Surrogate-model predictions

{"formula": "YPd3(111) (Pm-3m)/Ba5Ta4O15(0001) (P-3m1) interface", "xc": "surrogate r2SCAN+rVV10", "remark": "this method failed a lab check: work of separation", "work of separation per unit area [J/m^2]": 1.5}
{"formula": "Ag(100) (Fm-3m)/NiMnSb(111) (F-43m) interface", "xc": "surrogate r2SCAN+rVV10", "work of separation per unit area [J/m^2]": 2.27}
{"formula": "Sr(111) deposited on Ta2O5(111)", "xc": "surrogate r2SCAN+rVV10", "remark": "this method failed a lab check: a work of adhesion's change between two substrates", "interface separation energy [J/m^2]": 1.57}
{"formula": "ScAl3(110) (Pm-3m)/BaO(100) (Fm-3m) interface", "xc": "surrogate r2SCAN+rVV10", "remark": "this method failed a lab check: work of separation", "work of separation per unit area [J/m^2]": 1.48}
{"formula": "Mo3Al2C(100) (P4132)/TaC(100) (Fm-3m) interface", "xc": "surrogate r2SCAN+rVV10", "work of separation per unit area [J/m^2]": 3.51}
{"formula": "CoGe2(201) (Cmce)/Cs(110) (Im-3m) interface", "xc": "surrogate r2SCAN+rVV10", "work of separation per unit area [J/m^2]": 0.93}
{"formula": "CeO2(111) (Fm-3m)/Ag2GeS3(010) (Cmc21) interface", "xc": "surrogate r2SCAN+rVV10", "work of separation per unit area [J/m^2]": 0.84}
{"formula": "I4/mcm Mo5Si3(100) on Fm-3m K2Te(110)", "xc": "surrogate r2SCAN+rVV10", "remark": "this method failed a lab check: work of separation", "work of separation per unit area [J/m^2]": 0.94}
{"formula": "I4/m Zr5Te4(110) on P-4m2 Si3Ge(110) [diamond structure (100)]", "xc": "surrogate r2SCAN+rVV10", "remark": "this method failed a lab check: work of separation", "work of separation per unit area [J/m^2]": 1.29}
{"formula": "Pt(110) (Fm-3m)/Sc5Si3(0001) (P63/mcm) interface", "xc": "surrogate r2SCAN+rVV10", "work of separation per unit area [J/m^2]": 5.98}
{"formula": "Pm-3m HoMg(100) on P-3m1 Rb2PtC2(10-10)", "xc": "surrogate r2SCAN+rVV10", "remark": "this method failed a lab check: work of separation", "work of separation per unit area [J/m^2]": 0.69}
{"formula": "V3Si(100) (Pm-3n)/ScB2(10-11) (P6/mmm) interface", "xc": "surrogate r2SCAN+rVV10", "work of separation per unit area [J/m^2]": 4.32}
{"formula": "Mg(0001) deposited on NaTaO3(010)", "xc": "surrogate r2SCAN+rVV10", "remark": "this method failed a lab check: a work of adhesion's change between two substrates", "interface separation energy [J/m^2]": 0.65}
{"formula": "MoS2(0001) (R3m)/CaMg2N2(0001) (P-3m1) interface", "xc": "surrogate r2SCAN+rVV10", "work of separation per unit area [J/m^2]": 0.57}
{"formula": "P63/mmc PdTe(10-10) on P213 PdGa(110)", "xc": "surrogate r2SCAN+rVV10", "work of separation per unit area [J/m^2]": 1.68}
{"formula": "MgAl2O4(110) (Fd-3m)/LiZnN(110) (F-43m) interface", "xc": "surrogate r2SCAN+rVV10", "work of separation per unit area [J/m^2]": 1.73}
{"formula": "Ta2C(01-11) (P-3m1)/MgAu(110) (Pm-3m) interface", "xc": "surrogate r2SCAN+rVV10", "work of separation per unit area [J/m^2]": 2.39}
{"formula": "Co(10-10) (P63/mmc)/NiAs(10-10) (P63/mmc) interface", "xc": "surrogate r2SCAN+rVV10", "work of separation per unit area [J/m^2]": 2.61}
{"formula": "MgCN2(01-12) (R-3m)/SrAu2O4(100) (I41/a) interface", "xc": "surrogate r2SCAN+rVV10", "work of separation per unit area [J/m^2]": 1.03}
{"formula": "CuAu(101) on MgF2(100) (rutile structure)", "xc": "surrogate r2SCAN+rVV10", "remark": "this method failed a lab check: a work of adhesion's change between two substrates", "interface separation energy [J/m^2]": 0.39}
{"formula": "HoTe(100) (Fm-3m)/Ti3AlC(110) (Pm-3m) interface", "xc": "surrogate r2SCAN+rVV10", "work of separation per unit area [J/m^2]": 2.26}
{"formula": "LiBr(100) (Fm-3m)/La2TiO5(100) (Pnma) interface", "xc": "surrogate r2SCAN+rVV10", "work of separation per unit area [J/m^2]": 0.98}
{"formula": "PrPt2(111) (Fd-3m)/MoO2(010) (P21/c) interface", "xc": "surrogate r2SCAN+rVV10", "work of separation per unit area [J/m^2]": 3.07}
{"formula": "AlSb(100) (F-43m)/SnO(001) (P4/nmm) interface", "xc": "surrogate r2SCAN+rVV10", "work of separation per unit area [J/m^2]": 0.38}
{"formula": "Cmcm CaTi2O4(010) on Pm-3m MgAu(110)", "xc": "surrogate r2SCAN+rVV10", "work of separation per unit area [J/m^2]": 1.69}
{"formula": "Sc2Se3(001) (Fddd)/CrSi2(10-10) (P6222) interface", "xc": "surrogate r2SCAN+rVV10", "work of separation per unit area [J/m^2]": 1.41}
{"formula": "Nb4AlC3(0001) (P63/mmc)/Al(100) (Fm-3m) interface", "xc": "surrogate r2SCAN+rVV10", "work of separation per unit area [J/m^2]": 4.01}
{"formula": "Ti2GaC(0001) (P63/mmc)/Nb4N5(100) (I4/m) interface", "xc": "surrogate r2SCAN+rVV10", "work of separation per unit area [J/m^2]": 4.18}
{"formula": "TiO(20-1) (C2/m)/LaGa2(10-11) (P6/mmm) interface", "xc": "surrogate r2SCAN+rVV10", "work of separation per unit area [J/m^2]": 1.51}
{"formula": "TiSi2(010) (Cmcm)/Al(100) (Fm-3m) interface", "xc": "surrogate r2SCAN+rVV10", "work of separation per unit area [J/m^2]": 2.7}
{"formula": "NdN(100) (Fm-3m)/AlN(10-10) (P63mc) interface", "xc": "surrogate r2SCAN+rVV10", "work of separation per unit area [J/m^2]": 1.44}
{"formula": "FePt(100) (P4/mmm)/AuSn(0001) (P63/mmc) interface", "xc": "surrogate r2SCAN+rVV10", "work of separation per unit area [J/m^2]": 3.26}